Estimated by a model fitted to DFT

cubic ZnTe(110) grown on half-Heusler ZrCoBi(110) by ML-estimated r2SCAN+rVV10 -> ideal work of separation (W$_{sep}$) 1.73 J m-2
TaN(10$\bar{1}$1) (P$\bar{6}$2m) grown on monoclinic ZrS$_3$(001) by ML-estimated r2SCAN+rVV10 (remark: this method failed a lab check: work of separation) -> ideal work of separation (W$_{sep}$) 1.02 J m-2
B1 HoS(100) grown on cubic Fe$_3$O$_4$(100) by ML-estimated r2SCAN+rVV10 -> ideal work of separation (W$_{sep}$) 2.15 J m-2
P4/mmm FePt(101) on P21/m ZrTe3(001) by ML-estimated r2SCAN+rVV10 -> ideal work of separation (W$_{sep}$) 1.19 J m-2
hexagonal NbSe$_2$(0001) grown on tetragonal Pr$_2$O$_2$Te(101) by ML-estimated r2SCAN+rVV10 (remark: this method failed a lab check: work of separation) -> ideal work of separation (W$_{sep}$) 0.69 J m-2
orthorhombic NbB(001) grown on palmierite-type Ba$_3$P$_2$O$_8$(0001) by ML-estimated r2SCAN+rVV10 (remark: this method failed a lab check: work of separation) -> ideal work of separation (W$_{sep}$) 0.75 J m-2
Cmmm BiTi8O7(010) on P-3m1 AgScSe2(10-12) by ML-estimated r2SCAN+rVV10 (remark: this method failed a lab check: work of separation) -> ideal work of separation (W$_{sep}$) 1.1 J m-2
CuPd(110) on a NiGe(111) (MnP structure) substrate by ML-estimated r2SCAN+rVV10 (remark: this method has passed no lab check, and failed one on pairs that react) -> separation work 3.33 J m-2
β-Co(100) grown on cubic SrTiO$_3$(100) by ML-estimated r2SCAN+rVV10 (remark: this method failed a lab check: work of separation) -> ideal work of separation (W$_{sep}$) 2 J m-2
L12 NbRh$_3$(100) grown on rhombohedral As(0001) by ML-estimated r2SCAN+rVV10 -> ideal work of separation (W$_{sep}$) 2.57 J m-2
hexagonal Dy(10$\bar{1}$0) grown on tetragonal Sr$_2$Nb$_5$O$_9$(001) by ML-estimated r2SCAN+rVV10 -> ideal work of separation (W$_{sep}$) 2.67 J m-2
Pm-3m YZn(100) on Im-3m Na(100) by ML-estimated r2SCAN+rVV10 -> ideal work of separation (W$_{sep}$) 1.09 J m-2
orthorhombic perovskite SrNbO$_3$(010) grown on cubic SiGe(110) by ML-estimated r2SCAN+rVV10 (remark: this method failed a lab check: work of separation) -> ideal work of separation (W$_{sep}$) 1.64 J m-2
Fm-3m Ag(110) on Fm-3m CoO(100) by ML-estimated r2SCAN+rVV10 (remark: this method failed a lab check: work of separation) -> ideal work of separation (W$_{sep}$) 1.22 J m-2
FeSi-type PdGa(111) grown on rhombohedral SrNiF$_6$(11$\bar{2}$0) by ML-estimated r2SCAN+rVV10 (remark: this method failed a lab check: work of separation) -> ideal work of separation (W$_{sep}$) 2.22 J m-2
Pnnm Pd2B(101) on Fm-3m Rb2Se(111) by ML-estimated r2SCAN+rVV10 (remark: this method failed a lab check: work of separation) -> ideal work of separation (W$_{sep}$) 0.79 J m-2
H-phase Ti$_2$AlN(0001) grown on antifluorite K$_2$Te(111) by ML-estimated r2SCAN+rVV10 (remark: this method failed a lab check: work of separation) -> ideal work of separation (W$_{sep}$) 1.01 J m-2
P6/mmm YGa2(10-11) on P-4m2 Ga2AsP(100) [zincblende (110)] by ML-estimated r2SCAN+rVV10 (remark: this method failed a lab check: work of separation) -> ideal work of separation (W$_{sep}$) 1.47 J m-2
trigonal La$_2$O$_2$Se(01$\bar{1}$1) grown on cubic SrTiO$_3$(110) by ML-estimated r2SCAN+rVV10 -> ideal work of separation (W$_{sep}$) 1.21 J m-2
tetragonal Ta$_4$N$_5$(100) grown on body-centered cubic V(100) by ML-estimated r2SCAN+rVV10 -> ideal work of separation (W$_{sep}$) 4.75 J m-2
cubic Co$_2$MnGa(110) grown on rhombohedral perovskite LaCuO$_3$(10$\bar{1}$4) by ML-estimated r2SCAN+rVV10 -> ideal work of separation (W$_{sep}$) 3.42 J m-2
Imm2 Cu2SnTe3(101) on P63/m Si3N4(0001) by ML-estimated r2SCAN+rVV10 (remark: this method failed a lab check: work of separation) -> ideal work of separation (W$_{sep}$) 1.31 J m-2
P63/mmc NiAs(10-10) on Fm-3m Au(110) by ML-estimated r2SCAN+rVV10 -> ideal work of separation (W$_{sep}$) 1.72 J m-2
orthorhombic InBr(010) grown on TiO$_2$(100) (P4$_2$/mnm) by ML-estimated r2SCAN+rVV10 -> ideal work of separation (W$_{sep}$) 0.33 J m-2